Properties predicted by machine learning for possibly hypothetical materials (not calculations)

With ML-r²SCAN+rVV10 with HSE06 band edges, we obtain for the Ti3Al(10-10)/cubic BN(110) interface (remark: this method failed a lab check) an electron barrier of 3.06 eV. Calculations on amorphous Ba9Se91 with ML-r²SCAN+rVV10 (remark: a learned potential made the glass) yield a formation energy of -0.11 eV/atom. With ML-PBEsol, we obtain for PdRh3(0001) surface (space group R-3m) a surface energy of 1.90 J/m2. With ML-r2SCAN, we obtain for Y2Si3(130) surface (space group Immm) a surface energy of 1.00 J/m2. Calculations on a LiO(10-10)/CdCN2(11-20) heterostructure, fit 3 with ML-r²SCAN+rVV10 with HSE06 band edges yield a valence offset (film less substrate) of -0.23 eV. With ML-r²SCAN+rVV10, from the Fermi surface, we obtain for Li4PdSn (space group P2_13) a mean plasma frequency of 2.75 eV. With an ML model of a dielectric-dependent hybrid+SOC, we obtain for KTa0.75Nb0.25O3/PbSn0.5Ti0.5O3 on SrTiO3(001) (remark: this method failed a lab check) a hole barrier from the first layer into the second of -1.03 eV. Calculations on GaAl3N4(010) surface (space group Pmn2_1) with ML-r²SCAN+rVV10 yield an ionization energy of 5.95 eV. With ML-r²SCAN+rVV10, we obtain for NaNpCl6 (space group C2/m) a formation energy of -1.91 eV/atom. Calculations on crystalline Ti3Zn deposited on a-ZrO2, with 4.5 interfacial O atoms per nm² with ML-r2SCAN (remark: a learned potential made the glass; this method failed a lab check) yield an effective work function of 3.62 eV. With an ML model of the study of a defect (r²SCAN, against HSE06's band edges), we obtain for interstitial Au in Mg2Sn3O8 (space group P6_3mc) (remark: further charges may be stable) a defect's formation energy in mid-gap, under the growth that favours it of 2.12 eV. With ML-r2SCAN, we obtain for InWC4(010) surface (space group Pbam) a surface energy of 0.30 J/m2. Calculations on melt-quenched amorphous Al0.42Si0.34Sr0.24O1.11N0.29 with ML-r2SCAN (remark: a learned potential made the glass) yield a formation energy of -2.70 eV/atom. Calculations on Sr3UO6 (tristrontium uranate) (space group P2_1/c) with ML-r²SCAN+U yield a formation energy of -3.36 eV/atom. With ML-r2SCAN, we obtain for Hf5CsSb3(0001) surface (space group P6_3/mcm) a surface energy of 0.37 J/m2. With ML-r²SCAN+rVV10, we obtain for melt-quenched amorphous Te35Ge24Ag24Se17 (remark: a learned potential made the glass) a formation energy of -0.01 eV/atom.